Ni₅SnB (P4/mmm) by ML-r²SCAN => plasma frequency 3.59 eV